ML-r2SCAN gives trigonal CsNaZrCl$_{6}$ (space group P$\bar{3}$1c) a r2SCAN gap without the coupling of 4.4 eV.